Source of all values: a machine-learned model estimating the named method's output, not calculations or measurements. Some random noise has been added.

ML-HSE06 predicts the binding energy (neutral pair relative to its separate neutral parts, positive if bound) for a complex of one Ag atom in an interstitial position and Sb at a site normally held by S at nearest-neighbour separation in bulk 2H-MoS2 to be 0.7 eV.
Note on the Ti_Al substitutional defect in the first coordination shell of Ge substituting for Al in rhombohedral LaAlO3: binding energy (neutral pair relative to its separate neutral parts, positive if bound) with ML-HSE06 is about 0.30 eV.
ML-HSE06 | the nearest-neighbour pair of Sb substituting for Si and interstitial Cr in ZrSiO4 | neutral complex binding energy | 0.89 eV
If you need the pairwise binding energy for a single Sb atom replacing S and Au on the Mo sublattice side by side in monolayer MoS2 (remark: all defects neutral), ML-HSE06 gives 1.3 eV.
Evaluating the binding energy (cost of moving the two defects far apart, all species neutral) for a complex of O at an interstitial site and the Al_Sn substitutional defect at nearest-neighbour separation in litharge-type SnO with ML-HSE06 gives 0.95 eV.
For the binding energy (separated minus paired, all defects neutral) of an extra Li atom between lattice sites immediately neighbouring the Sb-on-O substitution in fluorite CeO2, ML-HSE06 yields 2.0 eV.
The table lists the ML-HSE06 binding energy (neutral pair relative to its separate neutral parts, positive if bound) for the nearest-neighbour pair of the Sn_Ge substitutional defect and As at a site normally held by Ge in rutile GeO2 as 0.7 eV.
Evaluating the binding energy (separated minus paired, all defects neutral) for the nearest-neighbour configuration of P substituting for O and an extra W atom between lattice sites in polar orthorhombic HfO2 with ML-HSE06 gives 4.47 eV.
